{"formula": "spinel-type ZnGa2O4(001)–K(110) interface", "xc": "ML-r2SCAN+rVV10", "remark": "this method failed a lab check", "work of separation [J/m²]": 0.90}
{"formula": "Ag(111) on SrF2(111) (fluorite structure)", "xc": "ML-r2SCAN+rVV10", "remark": "this method failed a lab check", "work of separation [J/m²]": 0.42}
{"formula": "Sb(0001) on Sr-ended SrSnO3(010) (orthorhombic perovskite structure)", "xc": "ML-r2SCAN+rVV10", "remark": "this method failed a lab check", "work of separation [J/m²]": 0.36}
{"formula": "Mg-terminated cubic perovskite-type KMgF3(001)–Nb(110) interface", "xc": "ML-r2SCAN+rVV10", "remark": "this method failed a lab check", "work of separation [J/m²]": 0.61}
{"formula": "CuAl2-type Ni2B(101)–Hf(0001) interface", "xc": "ML-r2SCAN+rVV10", "remark": "this method failed a lab check", "work of separation [J/m²]": 4.99}
{"formula": "α-MoB-type MoB(110)–Cu3Au(111) interface", "xc": "ML-r2SCAN+rVV10", "remark": "this method failed a lab check", "work of separation [J/m²]": 3.10}
{"formula": "berlinite-type AlPO4(10−12)–Rh(111) interface", "xc": "ML-r2SCAN+rVV10", "remark": "this method failed a lab check", "work of separation [J/m²]": 0.83}
{"formula": "cuprite-type Cu2O(111)–K(110) interface", "xc": "ML-r2SCAN+rVV10", "remark": "this method failed a lab check", "work of separation [J/m²]": 1.16}
{"formula": "HfO2(100) (polar orthorhombic hafnia type)–Pt3Sn(111) interface", "xc": "ML-r2SCAN+rVV10", "remark": "this method failed a lab check", "work of separation [J/m²]": 1.02}
{"formula": "anti-rutile-type Ti2N(111)–CuPd(110) interface", "xc": "ML-r2SCAN+rVV10", "remark": "this method failed a lab check", "work of separation [J/m²]": 3.32}
{"formula": "molybdenum disilicide-type MoSi2(110)–TiAl(101) interface", "xc": "ML-r2SCAN+rVV10", "remark": "this method failed a lab check", "work of separation [J/m²]": 3.80}
{"formula": "Si3N4(10−10) (α-silicon nitride type)–TiN(001) interface", "xc": "ML-r2SCAN+rVV10", "remark": "this method failed a lab check", "work of separation [J/m²]": 2.00}
{"formula": "Nb-terminated aluminium diboride-type NbB2(0001)–Pb(001) interface", "xc": "ML-r2SCAN+rVV10", "remark": "this method failed a lab check", "work of separation [J/m²]": 2.64}
{"formula": "NiAl(110) on MgTiO3(0001) (ilmenite structure)", "xc": "ML-r2SCAN+rVV10", "remark": "this method failed a lab check", "work of separation [J/m²]": 0.93}
{"formula": "HfO2(210) (polar orthorhombic hafnia type)–CuPd(110) interface", "xc": "ML-r2SCAN+rVV10", "remark": "this method failed a lab check", "work of separation [J/m²]": 1.43}
{"formula": "Zr-terminated aluminium diboride-type ZrB2(0001)–CoAl(110) interface", "xc": "ML-r2SCAN+rVV10", "remark": "this method failed a lab check", "work of separation [J/m²]": 4.47}
{"formula": "Re(0001) on TiSi(210) (FeB structure)", "xc": "ML-r2SCAN+rVV10", "remark": "this method failed a lab check", "work of separation [J/m²]": 4.21}
{"formula": "C(110) (diamond type)–Mo(110) interface", "xc": "ML-r2SCAN+rVV10", "remark": "this method failed a lab check", "work of separation [J/m²]": 5.64}
{"formula": "cuprite-type Cu2O(111)–Fe(110) interface", "xc": "ML-r2SCAN+rVV10", "remark": "this method failed a lab check", "work of separation [J/m²]": 2.88}
{"formula": "orthorhombic perovskite-type LaInO3(010)–RuAl(110) interface", "xc": "ML-r2SCAN+rVV10", "remark": "this method failed a lab check", "work of separation [J/m²]": 2.49}
{"formula": "Rh(001) on PbWO4(101) (scheelite structure)", "xc": "ML-r2SCAN+rVV10", "remark": "this method failed a lab check", "work of separation [J/m²]": 1.00}
{"formula": "MnP-type PtSi(210)–Mo(110) interface", "xc": "ML-r2SCAN+rVV10", "remark": "this method failed a lab check", "work of separation [J/m²]": 3.75}
{"formula": "MoN-terminated δ-MoN-type MoN(11−20)–Bi(0001) interface", "xc": "ML-r2SCAN+rVV10", "remark": "this method failed a lab check", "work of separation [J/m²]": 1.26}
{"formula": "β-NaFeO2-type LiGaO2(010)–CuAu(101) interface", "xc": "ML-r2SCAN+rVV10", "remark": "this method failed a lab check", "work of separation [J/m²]": 1.11}
{"formula": "TaN-terminated TaN(10−11) (tungsten carbide type)–Ba(110) interface", "xc": "ML-r2SCAN+rVV10", "remark": "this method failed a lab check", "work of separation [J/m²]": 1.73}
{"formula": "calcium hexaboride-type LaB6(111)–Os(0001) interface", "xc": "ML-r2SCAN+rVV10", "remark": "this method failed a lab check", "work of separation [J/m²]": 3.05}
{"formula": "rutile-type IrO2(101)–Pd(111) interface", "xc": "ML-r2SCAN+rVV10", "remark": "this method failed a lab check", "work of separation [J/m²]": 2.38}
{"formula": "molybdenum disilicide-type MoSi2(101)–Pt(001) interface", "xc": "ML-r2SCAN+rVV10", "remark": "this method failed a lab check", "work of separation [J/m²]": 4.84}
{"formula": "Al3Sc(111) on TaC(110) (rock salt structure)", "xc": "ML-r2SCAN+rVV10", "remark": "this method failed a lab check", "work of separation [J/m²]": 3.75}
{"formula": "TaN(001) (rock salt type)–NiAl(110) interface", "xc": "ML-r2SCAN+rVV10", "remark": "this method failed a lab check", "work of separation [J/m²]": 2.54}
{"formula": "Co2Si-type Ni2Si(101)–Ti(0001) interface", "xc": "ML-r2SCAN+rVV10", "remark": "this method failed a lab check", "work of separation [J/m²]": 4.83}
{"formula": "β-NaFeO2-type LiGaO2(010)–Al(111) interface", "xc": "ML-r2SCAN+rVV10", "remark": "this method failed a lab check", "work of separation [J/m²]": 1.59}